* amorphous (Al2O3)0.379(CaO)0.441(SiO2)0.179: ML-r2SCAN+rVV10 (remark: a learned potential made the glass) formation energy per atom -3.3 eV per atom
* Zn(0001) on YVO4(110) (zircon structure): ML-r2SCAN+rVV10 with HSE06 band edges φBn 0.3 eV
* triclinic Bi2OI4 (space group P-1): ML-r2SCAN+rVV10 effective mass of a hole (m*h) 1.4 m_e
* Imm2 Cu2SnTe3 (010) deposited on P-4m2 InGaP2 (001) [zincblende (100)]: ML-r2SCAN+rVV10 (remark: this method failed a lab check) interfacial work of separation 0.8 J m⁻²
* triclinic Sr4Ca6SiN8 (space group P1), T = 300 K: ML-r²SCAN monoisotopic lattice thermal conductivity 2.1 W/(m K)
* orthorhombic KY4Ge5 (space group Cmcm), (010) face: ML-r²SCAN vacuum work function 1.6 eV
* monoclinic Ba3SnO5 (space group C2): ML-r²SCAN estimated energy band gap 3.1 eV
* orthorhombic YZn(SO4)(OH)3 (space group Pnma): ML-r²SCAN electron effective mass 0.6 m_e
* HfTe2/1L-h-BN junction: ML-r2SCAN+rVV10 with HSE06 band edges (remark: this method failed a lab check) φBn 3.8 eV
* HfSiS/1L-SnSe junction: ML-r2SCAN+rVV10 with HSE06 band edges (remark: this method failed a lab check) φBn 1.3 eV
* triclinic S49H26 (space group P1): ML-r2SCAN+rVV10 electron effective mass 5 m_e
* rhombohedral Tl2PbCr2O8 (space group R-3m), migration of the thallium vacancy, ion charge: 2, path: the easiest: ML-r2SCAN on a learned potential's paths migration barrier 0.7 eV